TiTh₂C₂Se₂ (I4/mmm); ML-r²SCAN; energy of formation: -1.26 eV/atom
W(110) on Zr-ended CaZrO3(010) (orthorhombic perovskite structure); ML-r2SCAN+rVV10 with HSE06 band edges; electron barrier: 1.89 eV
TaSbN₂O₂ (Cc); ML-r2SCAN+rVV10; predicted band gap: 1.96 eV
SiO₂(100) (P4₁2₁2) deposited on MgAl₂O₄(100), coincidence cell 2; ML-r2SCAN+rVV10 (remark: this method failed a lab check); work of separation: 3.98 J/m²
C₆H₂₀AgN₄O₆ (P1̄); ML-HSE06; predicted band gap: 3.96 eV
AlTeO₃F (P2₁/c); ML-r²SCAN; static permittivity: 9.9
YZn4P7Se21O (P-1), Mg on Y's site; ML-HSE06 (remark: further charges may be stable); transition level above valence band (0/-1): 0.53 eV
a-Si₀.₈₆Y₀.₁₄O₁.₉₃; ML-HSE06 (remark: a learned potential made the glass); predicted gap with tail states: 6.06 eV
PrLiSb (Pnma); ML-r²SCAN; plasma frequency: 2.43 eV
Ga₄GeO₈(201̄) deposited on cubic GeTe(100); ML-r2SCAN+rVV10 (remark: this method failed a lab check); work of separation: 0.37 J/m²
Ca₂Ge₇O₁₆ (P4̄b2), La dopant on a Ca site, in the growth that favours it most; ML-r2SCAN with HSE06 band edges (remark: further charges may be stable); formation energy with Fermi level in mid gap: -0.77 eV
Pnma YAlO3(001) on P-3m1 Pr2O3(0001); ML-r2SCAN+rVV10 with HSE06 band edges (remark: 4f levels left out); valence offset (film less substrate): -0.52 eV